Rough figures, taken from calculations and perturbed at random.

Approximate HSE | the (C_Al–Mg_Al) defect complex in alpha-Al2O3 (remark: C_Al–Mg_Al(-4) has rearranged away from the named sites; the host may rearrange around C_Al–Mg_Al(-4); C_Al–Mg_Al(-4) may not be converged) | metastable transition level above valence band (-3/-4) | 6.4 eV
The entry for the (Ga_Si–N_O) defect complex in α-quartz SiO2 (P3_221, No. 154) records the approximate HSE metastable transition level below conduction band (+2/+1) as about 6.59 eV.
For a bilayer with PtTe2 on top of PtS2 (remark: this method failed a lab check: barrier for holes), we find the approximate r2SCAN+rVV10 with HSE06 band edges hole barrier from the lower sheet into the upper to be -1.83 eV.
We consider a Σ27(115) grain boundary in Cu with S for its roomy atom, in a 2-fold cell, for which the approximate r2SCAN (Ansatz, on a learned potential's structure, mesh ang: 32) segregation energy per defect is -0.61 eV.
The approximate r2SCAN with HSE06 band edges functional places the hole barrier for NiAs2 in contact with ZnO (10-10) (remark: this method failed its lab check) at about 2.17 eV.
Modelling F on O's site next to interstitial H in α-quartz GeO2 (P3121) with approximate PBE0, one finds that the binding energy (positive if they attract) (F_O(+1) + H_i(+1) → F_O–H_i(+2)) is -0.19 eV.
Going by approximate HSE, the top of the highest hop in which the guest moves for Ni migration by the vacancy mechanism in ZnS (F-43m, zinc-blende, on Zn's site, paired with a vacancy of Zn, charge -2, unpaired electrons: 2) should be 0.92 eV.
Q: What is the approximate r2SCAN with hybrid band edges hole barrier for amorphous Ga0.9Zr0.1O1.55 on GaSb (remark: a learned potential made the glass; this method failed its lab check)? A: about 4.23 eV.
Based on approximate HSE, the segregation energy (from the interior of InP) for substitutional Cd on the Ga or In site at the In0.5Ga0.5As/InP(001) heterointerface (2D concentration of 1.43×10¹⁴ atoms per cm²) is estimated at -0.2 eV.
Approximate r2SCAN (Ansatz, on VASP's structure, k points: 4) puts the segregation energy from the bulk for the As-doped a-Ti0.50Si0.50/Si contact (sample 3, dopant on Si site 1 in plane 4, with 4 Si neighbors) at about 0.0 eV.
For a system consisting of diffusion of interstitial chlorine in rutile GeO2 (P4_2/mnm, No. 136, 1- charge state) (remark: In r2SCAN a form with the displaced host atom further from the guest, or the host further rearranged, lies up to 0.3 eV below the lowest compact form), the approximate HSE migration barrier (along [0 0 1]) is 0.17 eV.
For diffusion of interstitial helium in fcc Ag (Fm-3m, No. 225), the approximate r²SCAN migration barrier (in all three dimensions) is about 0.3 eV.
In this work, the metastable transition level below conduction band (0/-1) for Sn on Ga's site next to a vacancy of In in InGaZnO4 (P2/m, an ordered alloy) (remark: Sn_Ga–v_In(0) can rearrange into a lower defect; Sn_Ga–v_In(-1) can rearrange into a lower defect; Sn_Ga–v_In can rearrange into a lower defect) at the approximate HSE level is about 1.61 eV.
The entry for interstitial chlorine at the interface of Si0.75Ge0.25 grown on (001)-oriented silicon (2D concentration of 1.69×10¹⁴ atoms per cm²) (remark: the alloy is an ordered stand-in) records the approximate r²SCAN segregation energy (from the interior of Si0.75Ge0.25) as 0.00 eV.
At the approximate r²SCAN level, the segregation energy per defect for the O-doped Cu Σ11(113) grain boundary with one loose-site substitution per 4-fold cell is about -0.53 eV.
